Rough figures, taken from calculations and perturbed at random.

The approximate DFT (r2SCAN) functional places the ΔG_seg at grain boundaries for Nb-doped Ta at 900 K at about -0.24 eV.
Applied to Ge-doped Rh at 850 K, approximate DFT (r2SCAN) gives the ΔG_seg at grain boundaries as -0.30 eV.
For Zr-doped Ru at 850 K, the ΔG_seg at grain boundaries at the approximate DFT (r2SCAN) level of theory is about -0.67 eV.
For the ΔG_seg at grain boundaries for Ir-doped Au at 700 K, the approximate DFT (r2SCAN) value is -0.05 eV.
